Approximate values from a learned model (not calculations).

We ran ML-r2SCAN+rVV10 on Na4MoO5 (space group Fdd2) and found that its E$_{f}$ is -2.07 eV/atom. We ran ML-r2SCAN on a learned potential's paths on O migration by the vacancy mechanism in SrIrO3 (space group C2/c) (path: the easiest) and found that its migration energy barrier is 1.86 eV. When the tetragonal Hf$_{3}$Ge$_{2}$ (2 1 1) surface (space group #127) is calculated with ML-r²SCAN, the hydrogen adsorption energy calculated with the r²SCAN functional is -1.34 eV. When a neutral vacancy on the Mg sublattice (V$_{\mathrm{Mg}}$) in monoclinic NaMg$_{2}$GaTe$_{4}$ (space group #12) (Mg-rich) is calculated with ML-r²SCAN, the formation energy E$_{f}$ is 3.45 eV. When the tetragonal Mn$_{2}$Pd$_{9}$Au (0 0 1) surface (space group #123) is calculated with ML-r²SCAN, the E$_{vac}$ − E$_{F}$ is 4.90 eV. We ran ML-r2SCAN+rVV10 on Fm-3m AgCl(100) on I4/mcm W2B(101), fit 2 (remark: this method failed a lab check) and found that its ideal work of separation (W$_{sep}$) is 2.17 J/m2. We ran ML-r2SCAN with HSE06 band edges on the La/c-BN(001) interface (remark: this method failed a lab check) and found that its n-type SBH is 3.59 eV. We ran ML-r²SCAN on cubic Ba$_{3}$Ni$_{4}$In$_{4}$ (space group #217) and found that its Drude plasma frequency is 2.44 eV. When YB$_{6}$(111) (calcium hexaboride structure) with a Tl(0001) overlayer is calculated with ML-r2SCAN+rVV10 (remark: this method failed a lab check), the separation work is 0.83 J/m2. We ran ML-r²SCAN on the orthorhombic MgPtAu (1 0 1) surface (space group #62) and found that its E$_{vac}$ − E$_{F}$ is 4.44 eV. When NaCdAl2(PO4)3·2H2O (space group C2/c) is calculated with ML-r2SCAN+U and HSE06, the static dielectric constant κ is 7.4. We ran ML-r²SCAN on tetragonal Cu$_{7}$Cd$_{4}$AuSi$_{4}$S$_{16}$ (space group #82) and found that its estimated bandgap energy is 1.25 eV.